Values estimated by a neural network for known or invented materials (not first-principles results)

[ML-DFT-HSE06] Tb6BeSi2S14 in P3: optical permittivity ε_opt = 6.28
[ML-r2SCAN+rVV10] a-Zr-Si-La-Al-O (cation ratio Zr:Si:La:Al = 63:19:15:3) (remark: a learned potential made the glass): modulus of elasticity in tension = 113 GPa